Estimated by a model fitted to DFT

surrogate r2SCAN predicts that substitutional Bi on the Ir sublattice diffusing with a Ir vacancy in Ir (Fm-3m) (fcc) has a migration barrier of 2.65 eV.

surrogate HSE06 gives Pt_int [0] in Cu2O (cuprite) a migration energy of 0.59 eV.

estimated r2SCAN gives mobile interstitial Au, q = +3 in tetragonal ZrO2 an energy barrier for diffusion (excluding formation) of 1.99 eV.

ML-estimated HSE06 gives the interstitial As atom [+3] in anatase TiO2 a migration barrier of 1.41 eV.